RhN₂Cl₄ (P1̄) | ML-r²SCAN+rVV10 | ΔH_f (incl. SOC) -0.48 eV atom⁻¹
CuRh₅Sc₈ (I4̄) | ML-r²SCAN | ΔH_f (incl. SOC) -0.76 eV atom⁻¹
Ta4Nb4Re (Imm2) | ML-r²SCAN | ΔH_f (incl. SOC) -0.07 eV atom⁻¹
Ga₆InMg₁₂ (R3̄) | ML-r²SCAN | ΔH_f (incl. SOC) -0.06 eV atom⁻¹